* Hf(0001) bonded to rutile-structured TiO2(100): ML-r²SCAN+rVV10 with HSE06 band edges electron barrier 0.29 eV
* Sn(100) bonded to β-silicon nitride-structured Si3N4(10−10): ML-r²SCAN+rVV10 with HSE06 band edges electron barrier 3.48 eV